| Formula | Symmetry | Theory | θ$_{Debye}$ [K] |
|---|---|---|---|
| GaMnGd$_3$S$_7$ | P6$_3$ | ML-r²SCAN | 310 |
| Zn$_2$NiY$_3$ | P$\bar{3}$m1 | ML-r²SCAN | 295 |
| Sc3LaC4 | Immm | ML-r²SCAN | 570 |
| YSi$_2$Sb | P$\bar{4}$m2 | ML-r2SCAN+rVV10 | 322 |